Estimated by a model fitted to DFT

C on Ga's site next to P on As's site in zinc-blende GaAs (space group F-43m) was studied in estimated HSE06, where its binding energy (C$_\text{Ga}$ (q = +1) + P$_\text{As}$ (q = 0) → (C$_\text{Ga}$–P$_\text{As}$) (q = +1), energy released on pairing) equals 0.11 eV.

A Sn–F defect pair (Sn$_\text{Ti}$–F$_\text{O}$) in rutile titanium(IV) oxide was studied in ML-predicted HSE06, where its binding energy (F$_\text{O}$ (q = +1) + Sn$_\text{Ti}$ (q = 0) → (F$_\text{O}$–Sn$_\text{Ti}$) (q = +1), energy released on pairing) equals -0.08 eV.

A Ti–Cl defect pair (Ti$_\text{Si}$–Cl$_\text{C}$) in 4H-carborundum was studied in surrogate HSE06, where its binding energy (neutral defects, energy released on pairing) equals 1.44 eV.

Within surrogate HSE06, a Se–Mg defect pair (Se$_\text{O}$–Mg$_\text{Hf}$) in ferroelectric orthorhombic hafnium(IV) oxide is found to have a binding energy (Mg$_\text{Hf}$ (q = -2) + Se$_\text{O}$ (q = 0) → (Mg$_\text{Hf}$–Se$_\text{O}$) (q = -2), energy released on pairing) of 0.57 eV.

Within surrogate HSE06, a Sn–Ni defect pair (Sn$_\text{Ti}$–Ni$_\text{Sr}$) in tetragonal strontium titanium trioxide is found to have a binding energy (E$_{F}$ = E$_{v}$ + E$_{g}$/2, energy released on pairing) of -0.03 eV.

A vacancy–Mg defect pair (Vac$_\text{B}$–Mg$_\text{B}$) in cubic boron nitride (BN) (space group F$\bar{4}$3m, cubic) was studied in ML-HSE06, where its binding energy (Mg$_\text{B}$ (q = -1) + Vac$_\text{B}$ (q = -2) → (Mg$_\text{B}$–Vac$_\text{B}$) (q = -3), energy released on pairing) equals -0.16 eV.

Within ML-predicted HSE06, a Li–Si defect pair (Li$_\text{i}$–Si$_\text{Zn}$) in monoclinic indium gallium zinc oxide (InGaZnO$_{4}$) (space group P2/m, monoclinic) (an ordered alloy) is found to have a binding energy (n-type limit, E$_{F}$ = E$_{c}$, energy released on pairing) of -0.64 eV.

Within ML-estimated HSE06, a Sn–F defect pair (Sn$_\text{Ga}$–F$_\text{N}$) in gallium mononitride (GaN) is found to have a binding energy (neutral defects, energy released on pairing) of 1.11 eV.

Within estimated HSE06, a vacancy–Sc defect pair (Vac$_\text{Si}$–Sc$_\text{Si}$) in α-quartz silicon(IV) oxide (space group P3$_{2}$21, trigonal) is found to have a binding energy (E$_{F}$ = E$_{v}$ + E$_{g}$/2, energy released on pairing) of 2.14 eV.

Within surrogate HSE06, a S–P defect pair (S$_\text{O}$–P$_\text{Si}$) in sinoite (disilicon dinitride oxide) is found to have a binding energy (neutral defects, energy released on pairing) of 1.09 eV.

Within ML-estimated HSE06, a complex of an interstitial vanadium atom and a substitutional Ca impurity at the Al site in corundum (aluminum(III) oxide) is found to have a binding energy (Ca$_\text{Al}$ (q = -1) + vanadium$_\text{i}$ (q = +1) → (Ca$_\text{Al}$–vanadium$_\text{i}$) (q = 0), energy released on pairing) of 0.76 eV.

A Co–vacancy defect pair (Co$_\text{i}$–Vac$_\text{Mo}$) in molybdenite (moly disulfide) (space group P6$_{3}$/mmc, hexagonal) was studied in ML-estimated HSE06, where its binding energy (neutral defects, energy released on pairing) equals 2.22 eV.

Within ML-estimated HSE06, an O–Sc defect pair (O$_\text{i}$–Sc$_\text{Ca}$) in fluorite calcium difluoride is found to have a binding energy (E$_{F}$ = E$_{v}$ + E$_{g}$/2, energy released on pairing) of 1.41 eV.

Within ML-estimated HSE06, a Ti–O defect pair (Ti$_\text{W}$–O$_\text{S}$) in 2H-tungsten(IV) sulfide (space group P6$_{3}$/mmc, hexagonal) is found to have a binding energy (neutral defects, energy released on pairing) of 0.41 eV.

Within ML-predicted HSE06, a Sc–Ge defect pair (Sc$_\text{Si}$–Ge$_\text{Si}$) in elemental silicon (Si) is found to have a binding energy (p-type limit, E$_{F}$ = E$_{v}$, energy released on pairing) of 0.24 eV.

Within ML-predicted HSE06, a N–C defect pair (N$_\text{O}$–C$_\text{In}$) in cubic diindium trioxide is found to have a binding energy (C$_\text{In}$ (q = +1) + N$_\text{O}$ (q = +2) → (C$_\text{In}$–N$_\text{O}$) (q = +3), energy released on pairing) of 2.05 eV.